Output of a DFT surrogate for known or invented materials:

We ran ML-DFT (r2SCAN) on Mg2MnAgAu4 in P4/mmm and found that its wavelength (dip in reflectance) is 537 nm. We ran ML-DFT (r2SCAN) on Y9Mn3Zn4Sn8 in R-3m and found that its wavelength (dip in reflectance) is 515 nm.